ML estimates for possibly hypothetical materials (not simulated directly)

| Compound | Space group | System | Method | Remark | Result |
|---|---|---|---|---|---|
| Co4Ir3Pd | Pm | - | ML-r2SCAN meta-GGA | - | estimated band gap with SOC 0.0 eV |
| CdTi(PO4)2 | C2/m | - | ML-r2SCAN shifted to the HSE06 gap | - | direct absorption edge (α = 10 μm⁻¹) 4.6 eV |
| Rh3ScGa4 | R-3m | - | ML-r2SCAN meta-GGA | - | volume-specific absorption cross-section σ_abs/V of a small sphere in H₂O (400–700 nm) 17 μm²/μm³ |
| Sc2MgTa4 | Cmmm | - | ML-r2SCAN meta-GGA | - | imaginary part of the dielectric function at 633 nm 18 |
| Sc4SbTe2Se | P2/m | - | ML-r2SCAN meta-GGA | - | reflectivity (650 nm) 31 % |
| K2AcYS4 | C2 | - | ML-r2SCAN and r2SCAN+rVV10 | - | sub-bandgap reflectance 0.12 |
| Zr3AgC | Cmcm | - | ML-r2SCAN meta-GGA | - | product of electrical resistivity ρ and carrier mean free path λ 21 ×10⁻¹⁶ Ω m² |
| NbRhO2 | Immm | - | ML-r2SCAN meta-GGA | - | magnetization M 0.00 μB per atom |
| AuTa2F12 | P-1 | - | ML-r2SCAN+rVV10 | - | mean atomic volume 14 A^3/atom |
| SnSF2 | Pca21 | - | ML-r2SCAN+rVV10 and r2SCAN | - | Froehlich coupling parameter of the electron polaron 2.6 |
| Sc8SiSe3 | Pm | - | ML-r2SCAN meta-GGA | - | 13 component of the elastic stiffness tensor in Voigt notation 47 GPa |
| K2CuAgS2 | P63/mmc | neutral Cu vacancy | ML-r2SCAN meta-GGA | - | change in total supercell magnetisation on introducing a vacancy 0.09 Bohr magnetons |
| Al(111) on GaPO4(01−12) (berlinite structure) | - | - | ML-r2SCAN+rVV10 | this method failed a lab check | wetting angle 92 deg |
| BaO | P63/mmc | La substitutional on Ba, in the growth that favours it most | ML-r2SCAN with HSE06 band edges | further charges may be stable | formation energy at the VBM for charge state 0 0.5 eV |
| LiTaO2 | R3m | (0001) slab, from the bulk band edges | ML-r2SCAN meta-GGA | - | electron affinity χ -0.4 eV |
| Ca2MgPd3Ga4 | P-4m2 | - | ML-r2SCAN meta-GGA | - | ⟨ε2^inter⟩ (800–2500 nm) 40 |
| Ba18HfAs3Pt2Rh4 | Pm | - | ML-r2SCAN+rVV10 | - | density of states at the Fermi energy including spin-orbit interaction 0.50 per eV per atom |
| C16H15N3OS | P-1 | - | ML-r2SCAN meta-GGA | - | 13 component of the elastic stiffness tensor in Voigt notation 10 GPa |
| LaYP10 | Pmmn | - | ML-r2SCAN meta-GGA | - | band center of the strongest IR absorption 362 cm^-1 |
| Cmcm YGe3(010)/P21/c ZrO2(11-1) | - | - | ML-r2SCAN+rVV10 with HSE06 band edges | this method failed a lab check | φBp 4.5 eV |
| Zr2Mn2SnPbS8 | P-6 | - | ML-r2SCAN meta-GGA | - | average sound speed v_avg 2.6 km/s |
| Ba2ScGaS5 | Cmc21 | - | ML-r2SCAN+rVV10 and r2SCAN | - | mean polar LO phonon energy 33 meV |
| Cs2TiO3 | Cmce | - | ML-HSE06 hybrid DFT | - | estimated lowest direct bandgap 5.5 eV |
| V5Ru6Pt | P4/nbm | - | ML-r2SCAN meta-GGA | - | color coordinate L* 85 |